## C8H20N6NiS2 (space group P-1)
ML-r2SCAN+rVV10 results
remark: without LO-TO splitting
maximum zone-center phonon frequency (no LO-TO splitting): 3435 cm⁻¹

## Al0.3125Ga0.6875As/GaN on ZnSe(110)
ML-HSE06 + SOC results
remark: this method failed a lab check
conduction band step from the first layer to the second layer: -0.19 eV